Estimates only: a machine-learned model predicted what each named method would give, and no value below is a calculation or measurement. Some random noise has been added.

If estimated HSE06 is used for a single Zn interstitial attached to the vacancy-centred N2V cluster in Si-I (remark: all defects neutral), the resulting binding energy of the added interstitial is 3.5 eV.
The estimated HSE06 number for the defect-defect binding energy of Br at a site normally held by S next to an extra Na atom on the monolayer in 1L MoS2 (remark: all defects neutral) is 0.2 eV.
For the E_b for neutral defects (positive means attraction) for the H_i-Be_Si associate in β-silicon nitride (P63/m), the estimated HSE06 value is 4.5 eV.
In this work, the relaxed separation work for NiAl(110) on TaN(110) (rock salt type) with Cl at an areal density of 3.7 nm^-2 between them (remark: not checked against measurements) at the estimated r2SCAN level is about 0.0 J m⁻².
Estimated HSE06 | the nearest-neighbour pair of an added O atom on top of the layer and a single Si atom replacing Mo in 1L MoTe2 | pair binding energy (energy of the isolated neutral defects minus that of the neutral pair) | about 0.69 eV
